Surrogate-model predictions

NbAu2(10-11) grown on NbGa3(101) by ML-r2SCAN+rVV10 → ideal work of separation (W_sep) 3.02 J/m2
AuSn4(010) grown on magnesium diboride (10-11) by ML-r2SCAN+rVV10 → ideal work of separation (W_sep) 1.61 J/m2
Pnma GeS(001) on P42/nmc HfO2(001) by ML-r2SCAN+rVV10 → ideal work of separation (W_sep) 0.41 J/m2
Pnnm NiSb2(010) on Fm-3m Ag(111) by ML-r2SCAN+rVV10 → ideal work of separation (W_sep) 1.4 J/m2
hafnium(10-11) grown on cesium hydride (100) by ML-r2SCAN+rVV10 (remark: this method failed a lab check: work of separation) → ideal work of separation (W_sep) 1 J/m2
Sc3InN(100) grown on neodymium monotelluride (100) by ML-r2SCAN+rVV10 → ideal work of separation (W_sep) 1.82 J/m2
calcium titanate (010) grown on NdSF(001) by ML-r2SCAN+rVV10 → ideal work of separation (W_sep) 1.29 J/m2
Si-terminated pentatungsten trisilicide (110) covered by nickel(111) by ML-r2SCAN+rVV10 (remark: this method has passed no lab check, and failed one on pairs that react) → separation work 4.35 J/m2
Pd13Te3(100) grown on zinc telluride (100) by ML-r2SCAN+rVV10 (remark: this method failed a lab check: work of separation) → ideal work of separation (W_sep) 1.57 J/m2
Cu3Sn(001) grown on Mg3NF3(100) by ML-r2SCAN+rVV10 (remark: this method failed a lab check: work of separation) → ideal work of separation (W_sep) 0.92 J/m2
Nb(110) on RuO2(100) (rutile structure) by ML-r2SCAN+rVV10 (remark: this method has passed no lab check, and failed one on pairs that react) → separation work 4.9 J/m2
Fm-3m InTe(111) on I4/mmm VNi3(112) by ML-r2SCAN+rVV10 → ideal work of separation (W_sep) 2.16 J/m2